Estimated by a model fitted to DFT

compound	symmetry	case	theory	remark	transition level above valence band (-1/-3) [eV]
monoclinic HfO2	P21/c	substitutional B on the Hf site with a vacancy left by a missing Hf atom as its nearest neighbour	surrogate HSE06	shallow levels aren't counted	2.04